All values below are estimates from a machine-learned model of what the named method would give, not calculations or measurements. Some random noise has been added.

The surrogate HSE06 pair binding energy for Hf at a site normally held by Ce directly beside Ga at a site normally held by Ce in fluorite CeO2 (remark: all defects neutral) is 0.58 eV.
Surrogate r2SCAN work of separation (relaxed, with the impurity staying on whichever surface gives the lower energy) for the Al(111)/B-ended aluminium diboride-type AlB2(0001) junction incorporating 9.7 atoms of Cl per square nanometre (remark: not checked against measurements): 0.1 J/m2.
The surrogate HSE06 data give the pair dissociation energy (energy needed to split the neutral pair into isolated neutral defects) for an extra Ta atom between lattice sites with the Ru_i defect as its nearest neighbour in wurtzite ZnO as about 2.42 eV.
Evaluating the binding energy for Mo on the Ge sublattice and substitutional C in adjacent positions in the germanium lattice (remark: all defects neutral) with surrogate HSE06 gives 1.3 eV.
What does surrogate r2SCAN give for the minimum segregation energy (interface minus semiconductor interior, at the most favourable site) of the WSi2 (MoSi2 type)/Si(001) interface with the Ge_Si substitutional defect (remark: an idealized interface)? about -0.13 eV.
Modelling a layer of Bi(0001) on a substrate of YOF(0001) (rhombohedral oxyfluoride structure) with Cl at 0.57 monolayer coverage sandwiched between them (remark: not checked against measurements) with surrogate r2SCAN, one finds that the work of separation (relaxed separated slabs minus the joined interface, per unit area, with the impurity on its preferred side) is 0.2 J/m2.
For a system consisting of an extra Nb atom between lattice sites at the interface between amorphous SrO and SiGe(001) (remark: an idealized interface; a learned potential made the glass), the surrogate r2SCAN segregation energy per atom (most stable interface position minus a position inside the semiconductor) is about -1.7 eV.
At the surrogate r2SCAN+rVV10 level, the relaxed film-substrate work of separation for a film of Sb(0001) on Al2O3(100) (β-gallia structure) with B at 11.2 atoms per nm² at the interface (remark: this method failed a lab check: a work of adhesion's change between two substrates) is 0.3 J/m².
The relaxed separation energy per unit area for Be(0001) in contact with rhombohedral MoB2-type MoB2(10-14) across an interface containing 0.25 ML of Ti (remark: this method has passed no lab check, and failed one on pairs that react), according to surrogate r2SCAN+rVV10, is 2.62 J/m².
What does surrogate HSE06 give for the pair binding energy (neutral charge states, negative if unbound) of Y at a site normally held by Si and interstitial Cr side by side in SiGe, ordered as zinc blende (the real alloy is random)? 1.89 eV.
Applied to the Sn(100)/polar orthorhombic hafnia-type ZrO2(210) interface after the addition of B at a coverage of 1.33 ML (remark: not checked against measurements), surrogate r2SCAN gives the work of separation after relaxation as about 0.8 J/m².
The binding energy (neutral pair relative to its separate neutral parts, positive if bound) for the nearest-neighbour pair of the Ru_Ti substitutional defect and interstitial Nb in anatase TiO2, according to surrogate HSE06, is 4.30 eV.
For the neutral-pair binding energy of Se at a site normally held by Si in the first coordination shell of a single Nb interstitial in Si, surrogate HSE06 yields 1.1 eV.
We report the surrogate HSE06 neutral-state binding energy for the Ni-on-Ti substitution immediately neighbouring the Mn-on-Ti substitution in TiO2 (I41/amd) as about 0.77 eV.
The neutral binding energy (referenced to the two isolated neutral defects, positive if pairing is favoured) obtained with surrogate HSE06 for ZnTe (F-43m) with the H_i defect sitting right next to the N_Te substitutional defect is 3.57 eV.
